Surrogate-model predictions

crystal  functional  remark  work of separation [J/m²]
γ′-Cu3Al(001) with a cubic YB6(111) overlayer  ML-estimated r2SCAN+rVV10  -  2.06
Cu(111) on CdF2(111) (fluorite structure)  ML-estimated r2SCAN+rVV10  this method failed a lab check: a work of adhesion's change between two substrates  0.76
rhombohedral AgScO2(01-12) with a rutile RuO2(110) overlayer  ML-estimated r2SCAN+rVV10  this method failed a lab check: work of separation  1.81
Sr(001) on Ca-terminated CaTiO3(010) (orthorhombic perovskite structure)  ML-estimated r2SCAN+rVV10  this method failed a lab check: a work of adhesion's change between two substrates  0.72
cubic RbCl(100) with a monoclinic TiO(20-1) overlayer  ML-estimated r2SCAN+rVV10  this method failed a lab check: work of separation  0.49
Cmcm CrB(010) on Fm-3m SrTe(100)  ML-estimated r2SCAN+rVV10  this method failed a lab check: work of separation  1.28
cubic CaO(100) with a cubic CuBr(100) overlayer  ML-estimated r2SCAN+rVV10  -  0.71
rhombohedral HgIn(10-14) with a fcc Au(110) overlayer  ML-estimated r2SCAN+rVV10  -  2
hexagonal ZrB2(0001) with an orthorhombic Cr3C2(001) overlayer  ML-estimated r2SCAN+rVV10  -  5.5
rhombohedral Pt3Te4(0001) with an α-Ti3SiC2(0001) overlayer  ML-estimated r2SCAN+rVV10  -  2.78
trigonal MgCl2(0001) with a tetragonal Cs2HgO2(101) overlayer  ML-estimated r2SCAN+rVV10  -  0.13
rock-salt HoN(100) with a tetragonal NbAs(001) overlayer  ML-estimated r2SCAN+rVV10  this method failed a lab check: work of separation  3.99
Pnma Ca2SiO4(010) on R-3c Fe2O3(01-12)  ML-estimated r2SCAN+rVV10  -  1.38
V(110) on VB(101) (CrB structure)  ML-estimated r2SCAN+rVV10  this method has passed no lab check, and failed one on pairs that react  5.33
Pt(111) on NaCl(110) (rock salt structure)  ML-estimated r2SCAN+rVV10  this method failed a lab check: a work of adhesion's change between two substrates  0.67
orthorhombic FeSe2(101) with a tetragonal InGaP2(100) [zincblende (110)] overlayer  ML-estimated r2SCAN+rVV10  -  0.88
tetragonal AgAlSe2(101) with a cubic RuAl(110) overlayer  ML-estimated r2SCAN+rVV10  this method failed a lab check: work of separation  1.65
cubic OsSi(100) with a hexagonal Ru(0001) overlayer  ML-estimated r2SCAN+rVV10  this method failed a lab check: work of separation  4.94
fcc Ag(111) with a cubic VN(100) overlayer  ML-estimated r2SCAN+rVV10  -  1.28
Pm-3m LaPb3(100) on Pm-3m TmTl(100)  ML-estimated r2SCAN+rVV10  -  2.06
rhombohedral GaF3(0001) with a cubic YZn(111) overlayer  ML-estimated r2SCAN+rVV10  this method failed a lab check: work of separation  3.77
oP10-CrB4(101) with a cubic YbHg(100) overlayer  ML-estimated r2SCAN+rVV10  -  2.74
trigonal CaCd2P2(0001) with a fcc Al(111) overlayer  ML-estimated r2SCAN+rVV10  this method failed a lab check: work of separation  0.96
rhombohedral LaCuO3(10-14) with a fcc Pd(110) overlayer  ML-estimated r2SCAN+rVV10  -  2.24
half-Heusler NbFeSb(100) with a cubic MgAl2O4(100) overlayer  ML-estimated r2SCAN+rVV10  -  2.1
Fm-3m BaS(100) on Pmn21 Te2SO7(010)  ML-estimated r2SCAN+rVV10  -  0.21
cubic SrMg(110) with a cubic FeNi3(111) overlayer  ML-estimated r2SCAN+rVV10  -  2.43
tetragonal CdAs2(100) with a cubic TiIr3(111) overlayer  ML-estimated r2SCAN+rVV10  this method failed a lab check: work of separation  2.25
fcc Pd(110) with a rhombohedral Bi(0001) overlayer  ML-estimated r2SCAN+rVV10  -  2.34
bcc Mo(100) with a cubic ScPd3(100) overlayer  ML-estimated r2SCAN+rVV10  -  4.02
P63/mmc Ti3Al(10-10) on Fdd2 PtF4(010)  ML-estimated r2SCAN+rVV10  this method failed a lab check: work of separation  7.08
hexagonal Cr2AlC(0001) with a hexagonal Ru(10-11) overlayer  ML-estimated r2SCAN+rVV10  -  6.25